Crystal, Symmetry, System, Functional, Result
Li3LaSe3, R-3, (01-12) surface, ML-r2SCAN+rVV10, surface energy 0.51 J/m2
Ba7Ta2Nb4O21, "R-3m, rhombohedral", -, ML-r²SCAN, formation energy -3.22 eV/atom